# Properties predicted by machine learning for known or invented materials (not first-principles results)

- Ta3P3S3O4 (space group #164), 300 K: ML-r2SCAN meta-GGA median lifetime (heat carriers) 35.8 ps
- Zn2TaTb4Te9 (space group #72), 300 K: ML-r2SCAN meta-GGA median lifetime (heat carriers) 16.2 ps
- Nb2Ba4TeO12 (space group #160), 300 K: ML-r2SCAN meta-GGA median lifetime (heat carriers) 7.1 ps
- CsTlZnB2O5 (space group P-1), at 300 K: ML-r2SCAN meta-GGA median lifetime (heat carriers) 5.6 ps
- SrCaCO3F2 (space group #176), 300 K: ML-r2SCAN+U median lifetime (heat carriers) 1.89 ps
- La2GeSe2S3 (space group #2), 300 K: ML-r2SCAN+rVV10 median lifetime (heat carriers) 10.1 ps
- Ba4N2Se (space group Cmcm), at 300 K: ML-r2SCAN meta-GGA median lifetime (heat carriers) 1.92 ps
- C3P4 (space group #220), 300 K: ML-r2SCAN meta-GGA median lifetime (heat carriers) 18.2 ps
- Nb2Ca2O7 (space group #12), 300 K: ML-r2SCAN meta-GGA median lifetime (heat carriers) 7.5 ps
- Ba2GeO4 (space group Pnma), at 300 K: ML-r2SCAN meta-GGA median lifetime (heat carriers) 4.6 ps
- FeSi4Te5PSe4 (space group #143), 300 K: ML-r2SCAN meta-GGA median lifetime (heat carriers) 18.8 ps
- Ca3Mn3Ge2SbO14 (space group P321), at 300 K: ML-r2SCAN meta-GGA median lifetime (heat carriers) 1.17 ps
- Gd2AlAsS4 (space group P21/c), at 300 K: ML-r2SCAN meta-GGA median lifetime (heat carriers) 12.6 ps
- Y2PdF8 (space group #63), 300 K: ML-r2SCAN meta-GGA median lifetime (heat carriers) 6.0 ps
- ThB4O8 (space group C2/c), at 300 K: ML-r2SCAN meta-GGA median lifetime (heat carriers) 15.8 ps
- HfCrPtO6 (space group #102), 300 K: ML-r2SCAN meta-GGA median lifetime (heat carriers) 16.4 ps